Calculated results with some random noise added

Compound	Space group	System	Method	Remark	Result
cubic CaF2	-	sodium at a calcium site next to oxygen substituting for fluorine	approximate HSE06	the host may rearrange around Na_Ca–O_F(+1); the host may rearrange around O_F(+1)	fixed-charge binding energy (q = +1) 1.57 eV
monoclinic ZrO2	P21/c	Ca on Zr's site next to interstitial H	approximate HSE06	the host may rearrange around Ca_Zr(0)	neutral complex dissociation energy 3.73 eV
baddeleyite-type HfO2	-	Ta substituting for Hf and the Mg-on-Hf substitution side by side	approximate HSE06	-	binding energy for all-neutral constituents 3.09 eV
β-Ga2O3	-	substitutional Li on the Ga site with N on the O sublattice as its nearest neighbour	approximate HSE06	-	binding energy associated with Li_Ga(-2) + N_O(0) → Li_Ga–N_O(-2) 0.02 eV
bixbyite In2O3	-	nearest-neighbor pair of a vacant In site and Mg at an In site	approximate HSE06	-	reaction energy gain for Mg_In(-1) + v_In(-2) → Mg_In–v_In(-3) -0.09 eV
zinc-blende GaP	-	Si substituting for Ga beside Mg in place of one Ga atom	approximate HSE06	-	neutral-state association energy 1.94 eV
zinc-blende ZnS	F-43m	Cl atom occupying a S site next to a Zn vacancy	approximate HSE06	the host may rearrange around Cl_S–v_Zn(+1)	reaction energy gain for Cl_S(+1) + v_Zn(0) → Cl_S–v_Zn(+1) 0.8 eV
wurtzite ZnO	P63mc	Na at a site normally held by Zn paired with a single Ga atom replacing Zn at nearest-neighbour distance	approximate HSE06	a level of Na_Zn may be missing	binding energy (positive if they attract) (Fermi level at the conduction band's bottom) 0.75 eV
Si-I	-	first-neighbour pair formed by the Te_Si substitutional defect and C on the Si sublattice	approximate HSE06	-	position of the +1/0 level above the VBM 0.15 eV
4H-SiC	P63mc	complex of Cl occupying one C site and an extra O atom between lattice sites at nearest-neighbour separation	approximate HSE06	-	binding energy of the complex formed via Cl_C(0) + O_i(0) → Cl_C–O_i(0) 2.59 eV
zinc-blende BAs	-	Be on B's site next to C on As's site	approximate HSE06	-	-1/-2 level, VBM-referenced 0.64 eV
bixbyite Y2O3	-	complex of a vacancy on the Y site and a H_i interstitial	approximate HSE06	-	binding energy (positive if they attract) (v_Y(-3) + H_i(-1) → v_Y–H_i(-4)) -1.14 eV
zinc-blende GaAs	F-43m	complex of an O_As substitution and a vacancy on the As site	approximate HSE06	the host may rearrange around O_As–v_As(0); O_As–v_As(-2) can rearrange into a lower defect; the host may rearrange around O_As–v_As(-2); O_As–v_As can rearrange into a lower defect	transition level for 0/-2 relative to the VBM 0.5 eV
Hf0.5Zr0.5O2 in hafnia's polar orthorhombic form, with Hf and Zr in alternate (001) planes	-	complex of La on the Hf site and Si replacing a Hf atom	approximate HSE06	-	binding energy (attraction positive) for La_Hf(-1) + Si_Hf(+1) → La_Hf–Si_Hf(0) 0.87 eV
rhombohedral LaAlO3	R-3c	single O vacancy next to N occupying one O site	approximate HSE06	-	ε(+3/+2) referenced to the valence band edge 1.08 eV
wurtzite GaN	-	Si_Ga-Zn_Ga complex	approximate HSE06	-	binding energy (positive if they attract) (Fermi level at the conduction band's bottom) 0.59 eV
bulk hexagonal BN	-	C on the B sublattice directly beside the C-on-N substitution	approximate HSE06	-	binding energy (positive if they attract) (C_B(0) + C_N(-1) → C_B–C_N(-1)) 0.51 eV
crystalline InGaZnO4, with Ga and Zn ordered in rows	-	vacancy left by a missing Zn atom with Si substituting for Ga as its nearest neighbour	approximate HSE06	-	fixed-charge binding energy (q = -1) 0.73 eV
LiTaO3	R3c	Mn(i)^+2, rhombohedral, unpaired electrons: 5	approximate r2SCAN	-	migration barrier (in all three dimensions) 2.71 eV
α-quartz SiO2	P3221	one Cu atom in an interstitial position directly beside C at a site normally held by O	approximate HSE06	the host may rearrange around C_O–Cu_i(-3); C_O–Cu_i(-3) may not be converged	CBM-referenced depth of ε(-1/-3) 0.22 eV
anatase TiO2	-	vacancy-mediated In_Ti (V_Ti partner) [-5]	approximate r2SCAN	The guest and the vacancy have formal charges of one sign, so they may repel, and be kept together only by the definition	long-range migration barrier (along [0 1 0]) 2.14 eV
GeO2	P42/mnm	F interstitial in the -1 charge state, rutile	approximate r2SCAN	-	migration enthalpy (along [0 0 1]) 0.15 eV
diamond	-	empty C lattice site and Sn occupying one C site side by side	approximate HSE06	-	binding energy of the neutral pair 8.91 eV
β-Si3N4	-	Ti interstitial in charge state +2, unpaired electrons: 2	approximate HSE06	-	migration barrier (along [0 0 1]) 0.18 eV
tetragonal rutile SnO2	-	complex of an In_Sn substitution and indium in place of one tin atom	approximate HSE06	-	association energy for In_Sn(-1) + In_Sn(0) → In_Sn–In_Sn(-1) -0.27 eV
zinc-blende CdTe	-	Al on the Cd site paired with a Cd vacancy in the -1 charge state	approximate r2SCAN	-	migration barrier (in all three dimensions) 1.79 eV
α-Al2O3	-	extra O atom between lattice sites with O at an interstitial site as its nearest neighbour	approximate HSE06	-	energy gain upon O_i(0) + O_i(+1) → O_i–O_i(+1) 0.07 eV
ZrSiO4	I41/amd	phosphorus migration by the interstitial mechanism, zircon-type, charge -1	approximate HSE06	-	migration barrier (along [0 0 1]) 0.83 eV
hexagonal La2O3	-	substitutional zirconium on the lanthanum sublattice next to a H_i interstitial	approximate HSE06	a level of Zr_La(0) may be missing	binding energy with pair and constituents neutral 3.28 eV
2H-WSe2	-	one O atom in place of a host Se atom next to N substituting for Se	approximate HSE06	N_Se–O_Se(+1) has its parts in two layers; at or just beyond a band edge in HSE06	+1/0 charge-state transition energy above the VBM 0 eV
zinc-blende InP	-	Si on In's site next to Zn on In's site	approximate HSE06	-	binding energy (positive if they attract) (Fermi level at mid-gap) -0.09 eV
Si2N2O	Cmc21	O vacancy paired with the O vacancy	approximate HSE06	v_O–v_O(+4) may not be converged	binding energy (positive if they attract) (v_O(+2) + v_O(+2) → v_O–v_O(+4)) -1.95 eV